Machine-learning estimates for possibly hypothetical materials.

At the ML-HSE level, orthorhombic lanthanum nickel tin antimonide La$_8$Ni$_5$Sn$_6$Sb$_3$ (Immm) shows an estimated band gap of 0.00 eV.
At the ML-HSE level, triclinic C$_{14}$H$_{16}$CoMo$_6$O$_4$Si$_2$ (P-1) shows an estimated band gap of 1.45 eV.
At the ML-HSE06+D3 level, rhombohedral Pd-Ti-Hf compound PdTi$_6$Hf$_{14}$ (R-3) shows an estimated band gap of 0.00 eV.
According to ML-HSE, orthorhombic KNaTlCrF$_8$ (Cmmm) has an estimated band gap of 3.67 eV.
At the ML-G0W0 with spin-orbit coupling level, monoclinic strontium indium phosphide SrIn$_2$P$_2$ (P2$_1$/m) shows an estimated band gap of 1.18 eV.
According to ML-HSE, tetragonal SrPtSbB$_2$ (I4mm) has an estimated band gap of 0.00 eV.
According to ML-HSE, trigonal thallium silver zinc fluoride Tl$_3$AgZn$_2$F$_8$ (P-3m1) has an estimated band gap of 4.52 eV.
According to ML-HSE, K2TiMnO5 (Fmm2) has an estimated band gap of 2.67 eV.
According to ML-HSE, tetragonal SrBi$_3$O$_4$Cl$_3$ (I4mm) has an estimated band gap of 2.29 eV.
At the ML-HSE level, rhombohedral calcium thorium bromide CaThBr$_6$ (R-3) shows an estimated band gap of 5.11 eV.
According to ML-HSE, monoclinic BaKP$_2$S$_6$ (P2$_1$/c) has an estimated band gap of 3.71 eV.
At the ML-HSE level, tetragonal RbMgCl$_2$F (I4/mcm) shows an estimated band gap of 6.76 eV.